Approximate values from a learned model for known or invented materials

With an ML model of a dielectric-dependent hybrid+SOC, we obtain for Sr0.5Pb0.5Ti0.75Ge0.25O3/KTa0.75Nb0.25O3 on NdGaO3(001) (remark: this method failed a lab check) a valence band step from KTa0.75Nb0.25O3 to Sr0.5Pb0.5Ti0.75Ge0.25O3 of 1.3 eV.

Calculations on the Ba0.5Pb0.5ZrO3/La0.5Bi0.5LuO3 heterojunction on GdScO3(001) with an ML model of a dielectric-dependent hybrid+SOC (remark: this method failed a lab check) yield a valence band step from La0.5Bi0.5LuO3 to Ba0.5Pb0.5ZrO3 of -0.4 eV.

Calculations on the β-Al0.75In1.25O3/β-Ga2O3 heterojunction on β-AlGaO3(001) with an ML model of a dielectric-dependent hybrid+SOC (remark: this method failed a lab check) yield a valence band step from β-Ga2O3 to β-Al0.75In1.25O3 of 0.4 eV.

Calculations on the BiAlO3/KTaO3 heterojunction on BiScO3(001) with an ML model of a dielectric-dependent hybrid+SOC (remark: this method failed a lab check) yield a valence band step from KTaO3 to BiAlO3 of 0.6 eV.